Approximate values from a learned model for possibly hypothetical materials:

CdSeTe (68.75% Te)/InAlAs (50% In) (substrate: GaSb(001)); ML-HSE06 + SOC (remark: this method failed a lab check); VBO (CdSe0.3125Te0.6875 relative to In0.5Al0.5As) 0.02 eV
AlGaSb (12.5% Al)/AlAsSb (68.75% Sb) (substrate: ZnTe(001)); ML-HSE06 + SOC (remark: this method failed a lab check); VBO (Al0.125Ga0.875Sb relative to AlAs0.3125Sb0.6875) 0.55 eV
In0.375Al0.5Ga0.125Sb/InAlAs (81.25% In) (substrate: GaSb(001)); ML-HSE06 + SOC (remark: this method failed a lab check); VBO (In0.375Al0.5Ga0.125Sb relative to In0.8125Al0.1875As) 0.56 eV
Cd0.0625Zn0.9375O/GaN on GaN(0001); ML-HSE06 + SOC (remark: this method failed a lab check); VBO (Cd0.0625Zn0.9375O relative to GaN) 0.15 eV
In0.25Al0.75As0.6875Sb0.3125/In0.1875Al0.75Ga0.0625As0.6875Sb0.3125 (substrate: InAs(001)); ML-HSE06 + SOC (remark: this method failed a lab check); VBO (In0.25Al0.75As0.6875Sb0.3125 relative to In0.1875Al0.75Ga0.0625As0.6875Sb0.3125) -0.01 eV
InAsP (62.5% P)/gallium antimonide (substrate: InP(001)); ML-HSE06 + SOC (remark: this method failed a lab check); VBO (InAs0.375P0.625 relative to GaSb) -1.02 eV
In0.6875Ga0.3125As0.375P0.625/magnesium telluride (substrate: GaSb(001)); ML-HSE06 + SOC (remark: this method failed a lab check); VBO (In0.6875Ga0.3125As0.375P0.625 relative to MgTe) 0.63 eV
aluminum arsenide/GaAs0.375P0.5625Sb0.0625 (substrate: GaAs(001)); ML-HSE06 + SOC (remark: this method failed a lab check); VBO (AlAs relative to GaAs0.375P0.5625Sb0.0625) -0.52 eV
In0.9375Al0.0625As0.9375Sb0.0625/InAlAs (81.25% In) (substrate: InP(001)); ML-HSE06 + SOC (remark: this method failed a lab check); VBO (In0.9375Al0.0625As0.9375Sb0.0625 relative to In0.8125Al0.1875As) 0.21 eV
HgCdTe (62.5% Hg)/CdS0.125Se0.25Te0.625 (substrate: MgS0.125Te0.875(001)); ML-HSE06 + SOC (remark: this method failed a lab check); VBO (Hg0.625Cd0.375Te relative to CdS0.125Se0.25Te0.625) 0.53 eV
ZnCdSe (68.75% Zn)/Zn0.5625Mg0.4375Se0.75Te0.25 (substrate: Ge(110)); ML-HSE06 + SOC (remark: this method failed a lab check); VBO (Zn0.6875Cd0.3125Se relative to Zn0.5625Mg0.4375Se0.75Te0.25) -0.14 eV
Al0.875Ga0.125As/In0.1875Al0.75Ga0.0625As on AlAs0.375Sb0.625(001); ML-HSE06 + SOC (remark: this method failed a lab check); VBO (Al0.875Ga0.125As relative to In0.1875Al0.75Ga0.0625As) 0.00 eV
Al0.875Ga0.125As0.5625P0.4375/GaAsSb (12.5% Sb) (substrate: GaAs(001)); ML-HSE06 + SOC (remark: this method failed a lab check); VBO (Al0.875Ga0.125As0.5625P0.4375 relative to GaAs0.875Sb0.125) -0.89 eV
In0.625Ga0.375As/In0.25Al0.5Ga0.25Sb on AlSb(110); ML-HSE06 + SOC (remark: this method failed a lab check); VBO (In0.625Ga0.375As relative to In0.25Al0.5Ga0.25Sb) -0.30 eV
ZnCdSe (18.75% Zn)/CdSSe (62.5% Se) (substrate: Cd0.6875Mg0.3125Se(001)); ML-HSE06 + SOC (remark: this method failed a lab check); VBO (Zn0.1875Cd0.8125Se relative to CdS0.375Se0.625) 0.15 eV
In0.625Al0.1875Ga0.1875As/Al0.25Ga0.75As0.75Sb0.25 (substrate: GaP(110)); ML-HSE06 + SOC (remark: this method failed a lab check); VBO (In0.625Al0.1875Ga0.1875As relative to Al0.25Ga0.75As0.75Sb0.25) -0.14 eV
InGaP (56.25% In)/Al0.6875Ga0.3125As0.875P0.125 (substrate: GaAs(001)); ML-HSE06 + SOC (remark: this method failed a lab check); VBO (In0.5625Ga0.4375P relative to Al0.6875Ga0.3125As0.875P0.125) -0.03 eV
In0.1875Al0.3125Ga0.5P/In0.125Al0.5625Ga0.3125As0.75P0.25 (substrate: InP(001)); ML-HSE06 + SOC (remark: this method failed a lab check); VBO (In0.1875Al0.3125Ga0.5P relative to In0.125Al0.5625Ga0.3125As0.75P0.25) -0.06 eV
GaAsP (18.75% P)/ZnSSe (50% Se) (substrate: AlAs0.375P0.625(110)); ML-HSE06 + SOC (remark: this method failed a lab check); VBO (GaAs0.8125P0.1875 relative to ZnS0.5Se0.5) 1.22 eV
gallium arsenide/AlAsP (68.75% P) (substrate: GaP(001)); ML-HSE06 + SOC (remark: this method failed a lab check); VBO (GaAs relative to AlAs0.3125P0.6875) 1.06 eV
InGaAs (62.5% In)/Al0.75Ga0.25As0.6875Sb0.3125 (substrate: GaSb(110)); ML-HSE06 + SOC (remark: this method failed a lab check); VBO (In0.625Ga0.375As relative to Al0.75Ga0.25As0.6875Sb0.3125) -0.01 eV
AlGaN (12.5% Al)/Mg0.375Cd0.0625Zn0.5625O (substrate: GaN(10−10)); ML-HSE06 + SOC (remark: this method failed a lab check); VBO (Al0.125Ga0.875N relative to Mg0.375Cd0.0625Zn0.5625O) 0.21 eV
Cd0.125Mg0.875S/AlAs0.3125P0.6875 on GaAs(001); ML-HSE06 + SOC (remark: this method failed a lab check); VBO (Cd0.125Mg0.875S relative to AlAs0.3125P0.6875) -1.78 eV
AlGaP (12.5% Al)/In0.4375Al0.3125Ga0.25P (substrate: AlAs(001)); ML-HSE06 + SOC (remark: this method failed a lab check); VBO (Al0.125Ga0.875P relative to In0.4375Al0.3125Ga0.25P) 0.30 eV
In0.5Al0.5As0.3125P0.6875/AlGaAs (68.75% Al) (substrate: GaAs(110)); ML-HSE06 + SOC (remark: this method failed a lab check); VBO (In0.5Al0.5As0.3125P0.6875 relative to Al0.6875Ga0.3125As) -0.11 eV
In0.625Ga0.375As0.125P0.875/HgZnSe (6.25% Hg) (substrate: GaAs(001)); ML-HSE06 + SOC (remark: this method failed a lab check); VBO (In0.625Ga0.375As0.125P0.875 relative to Hg0.0625Zn0.9375Se) 0.44 eV
Zn0.25Cd0.75Se/ZnS0.3125Te0.6875 on Zn0.125Cd0.875Se(001); ML-HSE06 + SOC (remark: this method failed a lab check); VBO (Zn0.25Cd0.75Se relative to ZnS0.3125Te0.6875) -0.67 eV
InAlAs (50% In)/InGaAs (87.5% In) (substrate: ZnS0.25Te0.75(110)); ML-HSE06 + SOC (remark: this method failed a lab check); VBO (In0.5Al0.5As relative to In0.875Ga0.125As) -0.40 eV
HgMgSe (50% Hg)/mercury selenide (substrate: ZnS(001)); ML-HSE06 + SOC (remark: this method failed a lab check); VBO (Hg0.5Mg0.5Se relative to HgSe) -0.63 eV
cadmium selenide/Cd0.9375Mg0.0625S0.9375Te0.0625 (substrate: GaAs(001)); ML-HSE06 + SOC (remark: this method failed a lab check); VBO (CdSe relative to Cd0.9375Mg0.0625S0.9375Te0.0625) 0.43 eV
InAlN (12.5% In)/AlGaN (25% Al) (substrate: GaN(10−10)); ML-HSE06 + SOC (remark: this method failed a lab check); VBO (In0.125Al0.875N relative to Al0.25Ga0.75N) -0.30 eV
InGaAs (87.5% In)/InAsP (87.5% P) (substrate: InP(001)); ML-HSE06 + SOC (remark: this method failed a lab check); VBO (In0.875Ga0.125As relative to InAs0.125P0.875) 0.47 eV